P21/c LaTaO4(100) on I-42d CuInSe2(103), fit 2
functional: ML-r2SCAN+rVV10 with HSE06 band edges
valence offset (film less substrate): -2.83 eV

NdGaO3(001) [Pnma]/CdSe(110) [F-43m] stack
functional: ML-r2SCAN+rVV10 with HSE06 band edges
remark: 4f levels left out
valence offset (film less substrate): -1.79 eV

DyNiSb(100) [F-43m]/CdSe(10-10) [P6_3mc] stack
functional: ML-r2SCAN+rVV10 with HSE06 band edges
remark: 4f levels left out
valence offset (film less substrate): 1.55 eV

P3121 Se(10-10) on Fm-3m MgO(100)
functional: ML-r2SCAN+rVV10 with HSE06 band edges
valence offset (film less substrate): 1.19 eV

SnSe2(0001) [P-3m1]/BaHfN2(001) [P4/nmm] stack, fit 2
functional: ML-r2SCAN+rVV10 with HSE06 band edges
valence offset (film less substrate): -0.71 eV

FeSe2(010) [Pnnm]/SiO2(01-11) [P3_221] stack
functional: ML-r2SCAN+rVV10 with HSE06 band edges
valence offset (film less substrate): 3.49 eV

P63mc PbI2(0001) on P-3m1 ZrS2(0001)
functional: ML-r2SCAN+rVV10 with HSE06 band edges
valence offset (film less substrate): 0.34 eV

Ca2Ta2O7(110) [Fd-3m]/Ge(100) [Fd-3m] stack, fit 2
functional: ML-r2SCAN+rVV10 with HSE06 band edges
valence offset (film less substrate): -2.66 eV

C2/m In2Si2O7(110) on Cmc21 Mg2PN3(100)
functional: ML-r2SCAN+rVV10 with HSE06 band edges
valence offset (film less substrate): -2.51 eV

Ba2ZnO3(010) [C2/c]/Ga2O3(100) [C2/m] stack
functional: ML-r2SCAN+rVV10 with HSE06 band edges
valence offset (film less substrate): 2.56 eV

CaO(100) [Fm-3m]/CdZnTe2(100) [P-4m2] [zincblende (110)] stack, fit 2
functional: ML-r2SCAN+rVV10 with HSE06 band edges
valence offset (film less substrate): -1.34 eV

Fm-3m SrO(100) on I4122 CdAs2(100)
functional: ML-r2SCAN+rVV10 with HSE06 band edges
valence offset (film less substrate): -1.82 eV

PbS(100) [Fm-3m]/AlN(11-20) [P6_3mc] stack
functional: ML-r2SCAN+rVV10 with HSE06 band edges
valence offset (film less substrate): 1.83 eV

Ba4Sb2O(001) [I4/mmm]/Pr2O2Te(101) [I4/mmm] stack
functional: ML-r2SCAN+rVV10 with HSE06 band edges
remark: 4f levels left out
valence offset (film less substrate): 1.00 eV

P4/mmm K2PtCl4(201) on Fm-3m Li3Sb(110)
functional: ML-r2SCAN+rVV10 with HSE06 band edges
valence offset (film less substrate): -2.84 eV

R-3 CrGeTe3(0001) on R-3 Ba2BiSbO6(10-14)
functional: ML-r2SCAN+rVV10 with HSE06 band edges
valence offset (film less substrate): 0.44 eV

MgO(100) [Fm-3m]/NaInSe2(11-20) [R-3m] stack
functional: ML-r2SCAN+rVV10 with HSE06 band edges
valence offset (film less substrate): -1.06 eV

ScN(100) [Fm-3m]/MgPSe3(0001) [R-3] stack
functional: ML-r2SCAN+rVV10 with HSE06 band edges
valence offset (film less substrate): 2.28 eV

C2/m MnPS3(001) on P42/mnm SnO2(110)
functional: ML-r2SCAN+rVV10 with HSE06 band edges
valence offset (film less substrate): 2.11 eV

P63mc AlN(11-20) on P2/c ScNbO4(010)
functional: ML-r2SCAN+rVV10 with HSE06 band edges
valence offset (film less substrate): 1.45 eV

RuAs2(010) [Pnnm]/LaYO3(001) [Pnma] stack
functional: ML-r2SCAN+rVV10 with HSE06 band edges
valence offset (film less substrate): 2.20 eV

LiTa3O8(010) [C2/c]/TiO2(101) [I4_1/amd] stack
functional: ML-r2SCAN+rVV10 with HSE06 band edges
valence offset (film less substrate): -0.27 eV

CdGeAs2(110) [I-42d]/TiS2(0001) [P-3m1] stack
functional: ML-r2SCAN+rVV10 with HSE06 band edges
valence offset (film less substrate): 0.21 eV

F-43m BN(110) on Pmc21 AlGaN2(100) [wurtzite (11-20)], fit 2
functional: ML-r2SCAN+rVV10 with HSE06 band edges
valence offset (film less substrate): -0.15 eV

Si(100) [Fd-3m]/BaSnO3(110) [Pm-3m] stack
functional: ML-r2SCAN+rVV10 with HSE06 band edges
valence offset (film less substrate): 2.78 eV

AlGaAs2(100) [P-4m2] [zincblende (110)]/AlInAs2(100) [P-4m2] [zincblende (110)] stack, fit 2
functional: ML-r2SCAN+rVV10 with HSE06 band edges
valence offset (film less substrate): -0.07 eV

CaS(100) [Fm-3m]/NaErS2(10-14) [R-3m] stack
functional: ML-r2SCAN+rVV10 with HSE06 band edges
remark: 4f levels left out
valence offset (film less substrate): -0.02 eV

Ga2O3(0001) [R-3c]/BN(100) [F-43m] stack
functional: ML-r2SCAN+rVV10 with HSE06 band edges
valence offset (film less substrate): -2.96 eV

Pm-3m Sr3BiN(100) on P63/mmc MoS2(0001)
functional: ML-r2SCAN+rVV10 with HSE06 band edges
valence offset (film less substrate): 1.14 eV

MgS(100) [Fm-3m]/LiCoO2(0001) [R-3m] stack
functional: ML-r2SCAN+rVV10 with HSE06 band edges
valence offset (film less substrate): -0.76 eV

Sr2GeSe4(010) [Ama2]/KO(111) [Cmce] stack
functional: ML-r2SCAN+rVV10 with HSE06 band edges
valence offset (film less substrate): -0.21 eV

MgGeP2(100) [I-42d]/TlErS2(0001) [R-3m] stack
functional: ML-r2SCAN+rVV10 with HSE06 band edges
remark: 4f levels left out
valence offset (film less substrate): -0.57 eV